crystal & symmetry & system & functional & remark & formation energy ΔEf with the Fermi level at the center of the bandgap [eV] \\
\hline
ZnSnO3 & R-3, no. 148 & N interstitial (N_i), at the defect's most favorable μ limit & ML-r2SCAN with HSE06 band edges & further charges may be stable & 4.91 \\